Surrogate-model predictions for materials that may not exist:

Task: estimate the ML-DFT-r2SCAN result for AlLaPtZn2 in Imm2, orthorhombic.
Answer: Drude plasma energy ħΩ_p 5.2 eV